Surrogate-model predictions

compound & functional & remark & work of separation [J/m^2] \\
\hline
P6₃/mmc Zr₃Al₃C₅(0001) on top of Im3̄m Na(110) & ML-estimated r2SCAN+rVV10 & - & 1.4 \\
P4/mmm CuAu(001) on Fm-3m Ar(110) & ML-estimated r2SCAN+rVV10 & this method failed a lab check: work of separation & 0.2 \\
Pnma SrSnO₃(001) on top of F4̄3m BP(110) & ML-estimated r2SCAN+rVV10 & - & 2.3 \\
Pm-3m TiRu(100) on Fd-3m ZnRh2O4(100) & ML-estimated r2SCAN+rVV10 & this method failed a lab check: work of separation & 5.9 \\
Fm3̄m Al(111) on top of Fm3̄m HoN(100) & ML-estimated r2SCAN+rVV10 & this method failed a lab check: work of separation & 1.5 \\
I4/mmm NbGa3(001) on P21/m ZrSe3(001) & ML-estimated r2SCAN+rVV10 & this method failed a lab check: work of separation & 1.3 \\
Fm3̄m MnO(100) on top of Fd3̄m C(111) & ML-estimated r2SCAN+rVV10 & - & 1.5 \\
P6₃/mmc MgMoN₂(0001) on top of P6₃22 BaAl₂O₄(0001) & ML-estimated r2SCAN+rVV10 & - & 2.5 \\
Pm3̄n V₃Sb(111) on top of P6̄2m CaAgP(0001) & ML-estimated r2SCAN+rVV10 & this method failed a lab check: work of separation & 1.8 \\
I4₁md NbAs(103) on top of I4/mmm In(110) & ML-estimated r2SCAN+rVV10 & - & 1.3 \\
Ce(001)–orthorhombic perovskite-structured YAlO₃(001) interface & ML-estimated r2SCAN+rVV10 & this method failed a lab check: a work of adhesion's change between two substrates & 1.9 \\
Nb(110)–B-type pentoxide-structured Ta₂O₅(100) interface & ML-estimated r2SCAN+rVV10 & this method failed a lab check: a work of adhesion's change between two substrates & 2.2 \\
C2/m Sr₂Ru₃O₁₀(100) on top of Cmc2₁ Sr₂Nb₂O₇(010) & ML-estimated r2SCAN+rVV10 & this method failed a lab check: work of separation & 0.9 \\
C2/m Ti₈Se₃(201̄) on top of Fm3̄m Al(110) & ML-estimated r2SCAN+rVV10 & - & 3.5 \\
Pca21 Bi2MoO6(120) on Pbcm PbO(100) & ML-estimated r2SCAN+rVV10 & - & 0.4 \\
Sn(100) on ZrO2(111) (baddeleyite structure) & ML-estimated r2SCAN+rVV10 & this method failed a lab check: a work of adhesion's change between two substrates & 0.5 \\
Pbcn FeAl3Si2(001) on R-3m Y2C(0001) & ML-estimated r2SCAN+rVV10 & - & 2.7 \\
P3̄m1 CaMg₂N₂(0001) on top of P4₂/mnm FeGa₃(101) & ML-estimated r2SCAN+rVV10 & - & 1.4 \\
Pnma Nb₂C(011) on top of Pnma CaZrO₃(010) & ML-estimated r2SCAN+rVV10 & this method failed a lab check: work of separation & 2.2 \\
I4/m Nb₄N₅(100) on top of P3̄m1 MgI₂(0001) & ML-estimated r2SCAN+rVV10 & this method failed a lab check: work of separation & 0.5 \\
Fm3̄m ScSe(100) on top of Pnma CaSnO₃(010) & ML-estimated r2SCAN+rVV10 & this method failed a lab check: work of separation & 2.6 \\
Cmcm YSi(010) on top of C2/m CuAl(001) & ML-estimated r2SCAN+rVV10 & - & 2.6 \\
Fm3̄m SrF₂(110) on top of Pbca PdSe₂(001) & ML-estimated r2SCAN+rVV10 & - & 0.3 \\
P6̄2m CaP(101̄0) on top of F4̄3m AlP(110) & ML-estimated r2SCAN+rVV10 & - & 1.2 \\
P6/mmm YCu₅(112̄1) on top of P6/mmm ZrB₂(101̄1) & ML-estimated r2SCAN+rVV10 & - & 3.3 \\
Fm3̄m Ir₂P(100) on top of P4̄3m Cu₃VS₄(100) & ML-estimated r2SCAN+rVV10 & this method failed a lab check: work of separation & 1.7 \\
R3̄m KErS₂(101̄1) on top of P3̄m1 Er₂O₂Se(011̄1) & ML-estimated r2SCAN+rVV10 & - & 0.6 \\
P4₂/mnm IrO₂(110) on top of P4/nmm PrSF(001) & ML-estimated r2SCAN+rVV10 & this method failed a lab check: work of separation & 1.7 \\
Im3̄m V(100) on top of Im3̄m W(100) & ML-estimated r2SCAN+rVV10 & - & 5.8 \\
Fm3̄m CsF(100) on top of P4₂/mnm GeO₂(101) & ML-estimated r2SCAN+rVV10 & - & 0.4 \\
Fm3̄m AgCl(110) on top of Pnma CaZrO₃(100) & ML-estimated r2SCAN+rVV10 & - & 1.2 \\
R32 Ni3S2(10-11) on P63/mmc PtSn(10-10) & ML-estimated r2SCAN+rVV10 & - & 1.2 \\